Surrogate-model predictions for materials that may not exist:

ML-r2SCAN predicts that a dilute La impurity in indium metal (space group No. 223) has a solution energy relative to the elemental solute of -1.71 eV.

ML-HSE06 gives CuPtO2 (space group Pmna) a predicted energy band gap of 2.46 eV.